Machine-learning estimates for real and hypothetical materials

| Formula | Space group | Theory | G [GPa] |
|---|---|---|---|
| La3Y3Zr4Fe4Sb26 | C222 | ML-r2SCAN | 42.3 |
| Co2Pt4Zn | C2/m | ML-r2SCAN | 75 |
| Ca4Ga3P3 | P21 | ML-r2SCAN | 34.8 |
| ZnB4O7 | Cmcm | ML-r2SCAN+U | 141 |
| Sc3ZrIn | C2/m | ML-r2SCAN | 36.5 |
| BaCu14O8 | C2/c | ML-r2SCAN+U | 7.0 |
| Tl2C2O4 | Pbam | ML-r2SCAN+rVV10 | 11.2 |
| Cu4Au5Ga2 | C2/m | ML-r2SCAN | 25.3 |
| RbTlHfSeS2 | Cmcm | ML-r2SCAN | 18.2 |
| La5Cu2Al | I4/mmm | ML-r2SCAN | 18.0 |
| Ca2Ni7ZnP3 | P3 | ML-r2SCAN | 57 |
| Li3UF6 | C2/m | ML-r2SCAN+U | 30.1 |